compound; method; remark; estimated optical band gap (Tauc) [eV]
a-Ta0.85Si0.15O1.162N0.842; ML-r²SCAN with HSE06's shift; "a learned potential made the glass; this method failed a lab check"; 3.35
a-Sb61S32Se7; ML-r²SCAN with HSE06's shift; "a learned potential made the glass; this method failed a lab check"; 0.59